A fitted model's guesses

With ML-r2SCAN + SOC, we obtain for K3RbSr4H12 (potassium rubidium strontium hydride) (space group C2/c) a SOC-induced valence-band spin splitting of 0.00 meV.

Calculations on Mn4Ge4SeS3O4 (space group C2/m) with ML-r2SCAN + SOC yield a SOC-induced valence-band spin splitting of 0.00 meV.

With ML-r2SCAN + SOC, we obtain for TiSi2Te3Pb18O30 (space group Pna2_1) a SOC-induced valence-band spin splitting of 2.54 meV.

Calculations on RbK2TlCl4 (rubidium potassium thallium chloride) (space group C2/m) with ML-r2SCAN + SOC yield a SOC-induced valence-band spin splitting of 0.00 meV.

Calculations on RbSbMgTe3 (space group Fmm2) with ML-r2SCAN + SOC yield a SOC-induced valence-band spin splitting of 42.69 meV.

With ML-r2SCAN + SOC, we obtain for NaAlPo2 (space group I4/mcm) a SOC-induced valence-band spin splitting of 0.00 meV.

Calculations on RaZnV2O7 (radium zinc vanadium oxide) (space group P2_1/c) with ML-r2SCAN + SOC yield a SOC-induced valence-band spin splitting of 0.00 meV.

With ML-r2SCAN + SOC, we obtain for HoMnPS (space group P6_3mc) a SOC-induced valence-band spin splitting of 0.09 meV.

Calculations on CsBi(SO4)2 (space group R32) with ML-r2SCAN + SOC yield a SOC-induced valence-band spin splitting of 3.21 meV.

With ML-r2SCAN + SOC, we obtain for C10H13BrO2 (space group P2_1) a SOC-induced valence-band spin splitting of 0.39 meV.

Calculations on Y2Se5 (yttrium selenide) (space group I4/m) with ML-r2SCAN + SOC yield a SOC-induced valence-band spin splitting of 0.00 meV.

With ML-r2SCAN + SOC, we obtain for Ca4TlAg4Bi3Te12 (space group P1) a SOC-induced valence-band spin splitting of 60.31 meV.

With ML-r2SCAN + SOC, we obtain for Ca7HfN6 (calcium hafnium nitride) (space group Ibam) a SOC-induced valence-band spin splitting of 0.00 meV.

Calculations on SrLiScTe2Se (space group C2) with ML-r2SCAN + SOC yield a SOC-induced valence-band spin splitting of 0.05 meV.

With ML-r2SCAN + SOC, we obtain for Ba2TmRuO6 (barium thulium ruthenium oxide) (space group P-42_1m) a SOC-induced valence-band spin splitting of 0.03 meV.

With ML-r2SCAN + SOC, we obtain for ZnRh2O4 (space group Pnma) a SOC-induced valence-band spin splitting of 0.00 meV.